N2Ni2Zn in Immm by ML-r²SCAN => plasma frequency 3.41 eV
Ag6FeMn in P4/mmm by ML-r²SCAN => plasma frequency 5.56 eV
TiGe2Ru4Au in P4/mmm by ML-r²SCAN => plasma frequency 3.73 eV
Pt2AlSn4 in R-3m by ML-r²SCAN => plasma frequency 5.19 eV